ML-GGA-PBEsol gives the W-Ir compound WIr3 (No. 166) a cell volume per atom of 14.3 A^3/atom.
ML-r2SCAN meta-GGA predicts that ZrGe2N3 (No. 164) has a cell volume per atom of 13.3 A^3/atom.
ML-r2SCAN meta-GGA gives Y2Rh5Zn5 (Pmmm) a cell volume per atom of 16.4 A^3/atom.
ML-r2SCAN meta-GGA gives the Ca-Li-Zn compound Ca12Li3Zn (No. 123) a cell volume per atom of 36.7 A^3/atom.
ML-r2SCAN meta-GGA predicts that the Mg-Zr-Ir compound MgZr3Ir4 (No. 166) has a cell volume per atom of 17.4 A^3/atom.
ML-r2SCAN+rVV10 gives ordered Rb0.5K0.5InSe2 (No. 5) a cell volume per atom of 31.8 A^3/atom.
ML-r2SCAN meta-GGA predicts that CaAc4Si3O13 (No. 173) has a cell volume per atom of 14.5 A^3/atom.
ML-r2SCAN meta-GGA predicts that the Y-Ni-Ga compound YNiGa3 (No. 107) has a cell volume per atom of 17.2 A^3/atom.
ML-r2SCAN meta-GGA gives the zinc mercury palladium oxide Zn8HgPd3O12 (No. 26) a cell volume per atom of 12.1 A^3/atom.
ML-r2SCANh predicts that ordered BiSb0.125As0.875 (No. 216) has a cell volume per atom of 31.9 A^3/atom.
ML-HSEsol predicts that the strontium zinc sulfide Sr7ZnS8 (No. 123) has a cell volume per atom of 26.1 A^3/atom.
ML-HSE06 hybrid DFT predicts that the sodium tin silicide NaSnSi7 (No. 215) has a cell volume per atom of 21.5 A^3/atom.